Estimates, from a fitted model

# ML-estimated energy gap [eV]; ML-estimated enthalpy of formation from the elements [eV/atom]; ML-estimated Debye temperature [K]; ML-estimated total thermal conductivity [W m⁻¹ K⁻¹]
AgCr1.7Ti0.3S4 | 0.80 -0.8 270 1.33
Ba2InSbO6 | 3.08 -2.5 480 5.9
Na3Cr2SbS7 | 1.37 -0.9 290 1.03
Ba3Mn2Sb5HO18 | 2.38 -2.1 380 2.25
NdSiBO5 | 6.95 -3.3 570 3.40
CsIn3HgBr12 | 3.30 -1.1 110 0.344
Cd2.97Hg0.03N2 | 0.48 0.24 280 5.5
Bi2Sb3Se9 | 0.95 -0.23 170 0.67